Surrogate-model predictions

## HfO2 (Pca21), scandium-for-hafnium substitution paired with an interstitial vanadium atom
ML-estimated HSE06 results
Eb for Sc_Hf (q = -1) + vanadium_i (q = +1) ⇌ (Sc_Hf–vanadium_i) (q = 0) (> 0 is attractive): 0.48 eV